amorphous V2Ti2O9 on SiGe3 was studied in ML-r²SCAN with hybrid band edges (remark: a learned potential made the glass; this method failed a lab check), where its electron tunneling barrier equals 0.55 eV.
Within ML-r²SCAN with hybrid band edges, amorphous Ge2Zr2O7 on monolayer WSe2 (remark: a learned potential made the glass; this method failed a lab check) is found to have an electron tunneling barrier of 0.68 eV.
Within ML-r²SCAN with hybrid band edges, amorphous SiS2 on Si (remark: a learned potential made the glass; this method failed a lab check) is found to have an electron tunneling barrier of 1.99 eV.
a-In0.6Nd0.4O1.29N0.14 in contact with 4H-SiC was studied in ML-r²SCAN with hybrid band edges (remark: a learned potential made the glass; this method failed a lab check; 4f levels left out), where its electron tunneling barrier equals -1.63 eV.